Estimates, from a fitted model

compound | ML-estimated fundamental band gap [electron volts]
Cd0.7Sr0.3S 2.79
GdScSe3 1.24
Zn2ScAsO6 4.27
InGaZn0.85Ni0.15O4 3.33
NaEr0.1Tm0.9S2 3.90
AlBi0.024Sb0.976 1.57
K0.5Rb0.5CuF3 3.24
ZnAlGaS4 3.91
Zn5Cd(In2Se5)3 1.94
LaHSe2O8 5.18
Ag3BC2Na2O7 3.11
Hg3PSe4Br 2.25
PdSO 1.34
EuMg0.05SnHg0.95S4 2.10
NaVCuO4 2.00
MgTeO4 3.92